BaNiInO4 (Cc), N_O center by ML-DFT-HSE06 (remark: further charges may be stable) -> E(1−/0) - E_VBM 1.54 eV